Neural-network predictions (not calculations)

When double-layer Bi2S3 is calculated with ML-r2SCAN+rVV10 (remark: this method failed a lab check), the W_sep is 0.27 J/m2.